# Machine-learning estimates for real and hypothetical materials

Calculations on PbHgBr2 [R-3m] with ML-r2SCAN with spin–orbit coupling yield a spin-orbit-induced spin splitting in the conduction band of 0.0 meV.

Calculations on BaSrCdSe3 [Pnma] with ML-r2SCAN+rVV10 and HSE06 yield a birefringence δ of 0.031.